Formula, Space group, Case, Functional, Remark, Charge-state transition level (1+/0) referenced to the VBM [eV]
Ac2TeO6, No. 19, Sc incorporated on the Ac sublattice, ML-HSE06, further charges may be stable, 0.89